Crystal; Space group; Functional; Product of resistivity and electron mean free path along the most favourable axis [×10⁻¹⁶ Ω m²]
Mo3Te3I; R-3; ML-r²SCAN; 56.7
Y35Zr5In8Ru16; C2/m; ML-r²SCAN; 33.3
Cr3Zn2Y; P6/mmm; ML-r²SCAN; 17.7
Rh2Ge5; P63/mmc; ML-r²SCAN; 13.0
ordered Hf0.5Ti0.5Te2; P2/m; ML-r2SCAN+rVV10; 36.0
CuRhSb; P4/nmm; ML-r²SCAN; 9.9
V2Te3Se; P-6m2; ML-r2SCAN+rVV10; 95
Ti12Fe3NiRh2; Pmn21; ML-r²SCAN; 15.1
Al2Ni8Co; Immm; ML-r²SCAN; 11.3
Li2Ru2Si3; Cmcm; ML-r²SCAN; 15.2
Cu5Si; Amm2; ML-r²SCAN; 8.2
Ni2PrGe2; I4/mmm; ML-r²SCAN; 8.7